crystal	functional	interface energy [J/m²]
IrSn2 on Si(001), with segregated Ti	ML-r2SCAN meta-GGA	0.53
ScRu contact on AlP(001)	ML-r2SCAN meta-GGA	-0.22
Au3Cu on InP(110)	ML-r2SCAN meta-GGA	0.55
TaV2 contact on AlN(10-10)	ML-r2SCAN meta-GGA	2.18
Zr5Pb3 contact on AlGaN2(0001)	ML-r2SCAN meta-GGA	0.65
NiB contact on Ga2AsP(001)	ML-r2SCAN meta-GGA	0.99
SrGe on AlN(10-10)	ML-r2SCAN meta-GGA	1.72
ScPd contact on diamond(110)	ML-r2SCAN meta-GGA	3.20
Ta5Si3 contact on GaAs(100)	ML-r2SCAN meta-GGA	1.38
Rh2P contact on AlN(10-10)	ML-r2SCAN meta-GGA	2.35
Pt3Ga contact on H-terminated diamond(111)	ML-r2SCAN meta-GGA	0.34
W2B on ZnTe(001)	ML-r2SCAN meta-GGA	2.17
RhAs contact on InAlP2(110)	ML-r2SCAN meta-GGA	0.58
ZrCu5 contact on Si(111)	ML-r2SCAN meta-GGA	0.29
HfSi contact on ZnO(10-10)	ML-r2SCAN meta-GGA	-1.07
V3Ir contact on InAs(100)	ML-r2SCAN meta-GGA	1.20
Ti3Pd5 on Si(001), with segregated As	ML-r2SCAN meta-GGA	0.10
Hf5Ge3 contact on InP(100)	ML-r2SCAN meta-GGA	-0.09
HfGe2 on CdSe(000-1)	ML-r2SCAN meta-GGA	-0.47
Ti2Pd3 contact on CdS(0001)	ML-r2SCAN meta-GGA	-0.13
YNi3 on SiGe(110)	ML-r2SCAN meta-GGA	-0.37
Cr3Ge contact on BeTe(110)	ML-r2SCAN meta-GGA	1.89
Ag3Sn contact on Ge(111)	ML-r2SCAN meta-GGA	0.56
V5Si3 contact on ZnO(0001)	ML-r2SCAN meta-GGA	0.33